Estimates, from a fitted model

For each compound: ML-estimated band gap [eV]; ML-estimated formation enthalpy [eV per atom]
HfCdTeSe₂ 1.13 -1.02
K₀.₆Cs₀.₄Cl (Fm3̄m, no. 225) 8.22 -2.28
C2CuP 1.96 0.41
K₂Ca(SeO₃)₂ 5.19 -1.89
Rb₂Mn(SeO₃)₂ 4.11 -1.59
Rb₁₂In₄Pb₅S₁₇ 2.36 -1.06
Tl2SnGa0.02As1.98S6 1.70 -0.35
Ga₁.₃Sb₀.₇Se₀.₃ 0.73 -0.32
Pb₃Se₃O₁₀ 4.15 -1.11
Gd₂HfS₅ 1.54 -2.13
Sb₀.₆Bi₀.₄SeI 1.45 -0.31
Al₀.₈Ga₀.₂N 5.32 -1.47
SrSm₃Dy₃V₂O₁₅ 2.93 -3.47
MgVSi2O6 3.92 -3.00
Na₂Sn₂Hg₃S₇.₃₆O₀.₆₄ 2.42 -0.63
PrBi₀.₂₅Sc₀.₇₅O₃ (Pnma, no. 62) 3.67 -3.44
Cs0.85Rb0.15MgBr3 6.34 -1.98
Cs₃As₃PdSe₈ 1.38 -0.64
AsOsO 1.51 -0.70
Cs4As2PdS8 (P-1) 1.76 -0.86
CaCuSeF 2.92 -2.21
Ca₀.₉₉Pb₀.₀₁O 6.33 -3.27
AgRuO₃ (R3̄, no. 148) 0.52 -0.79
FeW₀.₂P₃.₈ 0.21 -0.42
CrPbClO₂ 1.94 -1.75
Cs3Bi1.9Sb0.1Br9 2.58 -1.36
Li4Mg(SiS3)2 (C2) 3.95 -1.33
Zn₂.₄Cd₀.₆N₂ 1.16 -0.01
Ge₁.₈Ti₁.₂Bi₃O₁₀.₅ 3.36 -1.92
EuCu3Ni4O12 0.22 -1.18
Cs2RbIBr2 6.11 -1.98
SbAsS 1.05 -0.18